Approximate values from a learned model for possibly hypothetical materials (not simulated directly).

[ML-DFT (r2SCAN)] KF in Fm-3m: dimensionless Fröhlich coupling strength for electrons = 4.5
[ML-DFT (r2SCAN)] CsCr2O6 in R-3m: dimensionless Fröhlich coupling strength for electrons = 7.6
[ML-DFT (r2SCAN)] MgLaON in Pmc21: dimensionless Fröhlich coupling strength for electrons = 1.93
[ML-DFT (r2SCAN)] NbRuLi2O6 in R-3: dimensionless Fröhlich coupling strength for electrons = 1.33